Neural-network predictions for known or invented materials (not first-principles results)

We ran ML-r²SCAN+rVV10 with HSE06 band edges on a NaScO$_2$(0001)/cubic CdS(110) heterostructure and found that its VBM of NaScO$_2$ relative to CdS is 1.0 eV.
We ran ML-DFT-r2SCAN on amorphous Zn50Sn29Se12Si9 oxide (remark: a learned potential made the glass) and found that its ε$_s$ is 13.
We ran ML-DFT-r2SCAN on a MgNb/amorphous HfO$_2$ stack (remark: a learned potential made the glass; this method failed a lab check) and found that its WF_eff is 3.3 eV.
We ran ML-r²SCAN with hybrid band edges on GaN with an amorphous In$_{0.8}$Al$_{0.2}$O$_{1.5}$ overlayer (remark: a learned potential made the glass; this method failed a lab check) and found that its CBO (barrier for electrons) is -1.2 eV.
We ran ML-r²SCAN+rVV10 with HSE06 band edges on LaPO$_4$(001) covered by CuPd(110) and found that its n-type SBH is 3.7 eV.
When interstitial I in Mg$_2$S$_3$Sr (P$\bar{3}$m1, trigonal) (in the growth that favours it most) is calculated with ML-r²SCAN with HSE06 band edges (remark: further charges may be stable), the defect formation enthalpy with the Fermi energy at midgap is 4.7 eV.
When single-layer MoS$_2$ with an amorphous Si$_{0.7}$Ca$_{0.3}$O$_{1.7}$ overlayer is calculated with ML-r²SCAN with hybrid band edges (remark: a learned potential made the glass; this method failed a lab check), the CBO (barrier for electrons) is 3.0 eV.
We ran ML-DFT-r2SCAN on a (102) slab of N$_4$SiSnSr$_2$ (I$\bar{4}$2m, tetragonal) and found that its ionization energy is 3.3 eV.
We ran ML-r²SCAN+rVV10 on AuSn$_4$(001) deposited on BaAg$_5$(0001) (remark: this method failed a lab check) and found that its separation work is 1.6 J/m^2.
When BaCuF$_4$ (I4/mcm, tetragonal) is calculated with ML-DFT-r2SCAN, the ε(0) is 8.
We ran ML-DFT-r2SCAN on a (0001) slab of NaSnTe (P$\bar{3}$m1, trigonal) and found that its surface formation energy is 0.1 J/m^2.
When a (001) slab of ordered GeSe$_{0.75}$S$_{0.25}$ (P2/c, monoclinic) (from the bulk band edges) is calculated with ML-r²SCAN+rVV10, the ionization energy is 4.6 eV.
When Ga$_2$Nb$_4$O$_{13}$ (C2/m, monoclinic) is calculated with ML-DD-r²SCANH with spin-orbit coupling, the estimated E$_{gap}$ is 5.0 eV.
When Rb$_3$SbSe$_3$ (P2$_1$2$_1$2, orthorhombic) is calculated with ML-r²SCAN and r²SCAN+rVV10, the ε(0) is 7.
We ran ML-r²SCAN and PBEsol+U on BeMnSe2 (P3m1) and found that its ε(0) is 9.
We ran ML-DFT-r2SCAN on Al$_2$Ge$_4$Sr$_3$ (Pnma, orthorhombic) and found that its bulk modulus is 49 GPa.